# Values estimated by a neural network for real and hypothetical materials

ML-r2SCAN meta-GGA run on Zn6Cd3Hg3Te8S4 in I-42m finished: polaron binding energy E_pol (electron) = 7 meV
ML-r2SCAN+rVV10 and r2SCAN run on Mg4Se3O in Pmm2 finished: polaron binding energy E_pol (electron) = 41 meV
ML-r2SCAN meta-GGA run on GaPO4 in P3_121 finished: polaron binding energy E_pol (electron) = 157 meV
ML-r2SCAN+rVV10 and r2SCAN run on MnGeBi5SbS12 in C222_1 finished: polaron binding energy E_pol (electron) = 29 meV
ML-r2SCAN+rVV10 and r2SCAN run on RaLiScTe3 in P21/m finished: polaron binding energy E_pol (electron) = 31 meV
ML-r2SCAN meta-GGA run on MgTiN2 in P63/mmc finished: polaron binding energy E_pol (electron) = 85 meV
ML-r2SCAN meta-GGA run on Hf2O(PO4)2 in P-4 finished: polaron binding energy E_pol (electron) = 370 meV
ML-r2SCAN+rVV10 and r2SCAN run on Hf2Se3Te in Pmn2_1 finished: polaron binding energy E_pol (electron) = 27 meV
ML-r2SCAN meta-GGA run on Cs3RbSc4Te6O20 in P-1 finished: polaron binding energy E_pol (electron) = 258 meV
ML-r2SCAN+rVV10 and r2SCAN run on SrAs2Se3S3 in R3 finished: polaron binding energy E_pol (electron) = 31 meV
ML-r2SCAN meta-GGA run on Ca2InTaO6 in P2_1/c finished: polaron binding energy E_pol (electron) = 187 meV
ML-r2SCAN meta-GGA run on Li2Ba2NpS5 in C2/m finished: polaron binding energy E_pol (electron) = 133 meV
ML-r2SCAN meta-GGA run on Ba2CdAl6O12 in P31m finished: polaron binding energy E_pol (electron) = 143 meV
ML-r2SCAN+rVV10 and r2SCAN run on MgGa2SiAs4 in I2_12_12_1 finished: polaron binding energy E_pol (electron) = 4 meV
ML-r2SCAN meta-GGA run on SnSb2O4 in P4_2/mbc finished: polaron binding energy E_pol (electron) = 86 meV
ML-r2SCAN meta-GGA run on MgCoZn2S4 in I-42m finished: polaron binding energy E_pol (electron) = 60 meV
ML-r2SCAN meta-GGA run on CuSi3P2 in P1 finished: polaron binding energy E_pol (electron) = 1 meV
ML-r2SCAN meta-GGA run on YAgBi4W2O14 in P-1 finished: polaron binding energy E_pol (electron) = 200 meV
ML-r2SCAN+rVV10 and r2SCAN run on BaPdCa2S4 in Imma finished: polaron binding energy E_pol (electron) = 56 meV
ML-r2SCAN meta-GGA run on ZnHPO4 in P1 finished: polaron binding energy E_pol (electron) = 162 meV
ML-r2SCAN meta-GGA run on YScTe3Se in P-1 finished: polaron binding energy E_pol (electron) = 22 meV
ML-r2SCAN meta-GGA run on SrNd2WO7 in P2_1/c finished: polaron binding energy E_pol (electron) = 316 meV
ML-r2SCAN meta-GGA run on YGeSbO6 in P312 finished: polaron binding energy E_pol (electron) = 129 meV
ML-r2SCAN+rVV10 and r2SCAN run on TiPb3Br12Cl4 in Pmm2 finished: polaron binding energy E_pol (electron) = 69 meV